Output of a DFT surrogate for possibly hypothetical materials:

ML-HSE06+SOC predicts that the AlAs–Sn0.03125Si0.96875 heterointerface, pseudomorphic on AlP(001) (remark: this method failed a lab check) has a CBO (Si0.96875Sn0.03125 − AlAs) of -0.09 eV.

ML-HSE06+SOC predicts that the InP–MgSe0.1875S0.8125 heterointerface, pseudomorphic on GaAs(001) (remark: this method failed a lab check) has a CBO (MgS0.8125Se0.1875 − InP) of 0.76 eV.